Estimates, from a fitted model

Table. ML-estimated enthalpy of formation ΔH_f [eV per atom].
GdSeCl is -2.32
TlNi is 0.05
Na₂PtF₆ (P3̄m1, No. 164) is -2.28
Ge2Rh is -0.41
Bi₂C₂O₇ (P1̄, No. 2) is -1.44
CsNbP₂ is -0.62
In₄Sn₉ is -0.04
Ce₅In₃ is -0.51